Estimates for ideal, clean interfaces

hexagonal Re(10-10) on body-centered tetragonal In(110) by ML-estimated r2SCAN+rVV10 → ideal work of separation 2.8 J/m2
orthorhombic Fe3C(010) on monoclinic ZnSiO3(100) by ML-estimated r2SCAN+rVV10 (remark: this method failed a lab check: work of separation) → ideal work of separation 2.1 J/m2
hexagonal Hf2S(0001) on rhombohedral RbSmO2(10-11) by ML-estimated r2SCAN+rVV10 (remark: this method failed a lab check: work of separation) → ideal work of separation 0.9 J/m2
bcc Mo(100) on orthorhombic Ba5Sb4(100) by ML-estimated r2SCAN+rVV10 (remark: this method failed a lab check: work of separation) → ideal work of separation 2.1 J/m2